# Predictions of a model fitted to DFT (not first-principles results)

Formula  Symmetry  System  Functional  Remark  Result
rhombohedral MgZr(BO₃)₂  #148  -  ML-r2SCAN, quasi-harmonic to first order  -  mean linear thermal expansion coefficient at 300 K from r2SCAN 6.5 ppm/K
tetragonal CaGa₂CN₄  #121  neutral nitrogen vacancy defect (Vac_N), N-rich growth conditions  ML-r2SCAN meta-GGA  -  defect formation enthalpy ΔHf 2.58 eV
crystalline Zr3MoC4 on amorphous Al2O3  -  -  ML-r2SCAN meta-GGA  a learned potential made the glass  work per unit area to separate the interface without relaxation 1.41 J m⁻²
In0.3125Ga0.6875As0.375Sb0.625/InAs0.75Sb0.25 on In0.875Al0.125As(001)  -  -  ML-HSE06 + SOC  this method failed a lab check  Ev(In₀.₃₁₂₅Ga₀.₆₈₇₅As₀.₃₇₅Sb₀.₆₂₅) - Ev(InAs₀.₇₅Sb₀.₂₅) 0.13 eV